# Machine-learning estimates for known or invented materials (not calculations)

MgSi2Se5 in C222_1, orthorhombic by ML-r2SCAN → electronic permittivity by r2SCAN 5.2
cadmium indium selenide (CdIn2Se4) in Fd-3m, cubic by ML-r2SCAN → electronic permittivity by r2SCAN 8
iron mononitride (FeN) in P6_3mc, hexagonal, antisite Fe on the N sublattice by ML-r2SCAN with HSE06 band edges (remark: further charges may be stable) → transition level above valence band (0/-1) 1.5 eV
Sr3Mg3Al8Zn2Co in P2, monoclinic by ML-r2SCAN → plasma frequency 3.1 eV
CuZn2InS4 in I-42m, tetragonal, N dopant on a S site, under the most favorable growth conditions for the defect by ML-r2SCAN with HSE06 band edges (remark: further charges may be stable) → formation energy with Fermi level in mid gap 2.4 eV
Ni5PtZn6 in Cmmm, orthorhombic by ML-r2SCAN → bulk modulus 175 GPa
CdAl2SiN4 in Pmn2_1, orthorhombic, temperature: 300 by ML-r2SCAN+rVV10 → mean lattice thermal conductivity with one isotope of each element at 300 K by the Boltzmann equation in r2SCAN 48 W/(m K)
C10H12I8N2Te in C2/c, monoclinic by ML-r2SCAN+rVV10 → predicted band gap 1.3 eV
glassy ZrO2–HfO2–Ta2O5–Sc2O3 (65.1 mol% ZrO2, 20.6 mol% HfO2, 8.6 mol% Ta2O5, 5.7 mol% Sc2O3) by ML-r2SCAN (remark: a learned potential made the glass) → static dielectric constant 22
glassy Al2O3–Ta2O5–SiO2 (36.4 mol% Al2O3, 33.1 mol% Ta2O5, 30.5 mol% SiO2) by ML-r2SCAN (remark: a learned potential made the glass) → formation energy -3.0 eV/atom
junction between β-(Al0.625Ga0.375)2O3 and β-Al1.25In0.25Ga0.5O3 on β-In0.25Ga1.75O3(010) by an ML model of a dielectric-dependent hybrid with spin–orbit coupling (remark: this method failed a lab check) → electron barrier from the first layer into the second -0.5 eV
Al3BiSb4H16O24 in Cm, monoclinic by ML-r2SCAN → mean electron mass 0.8 m_e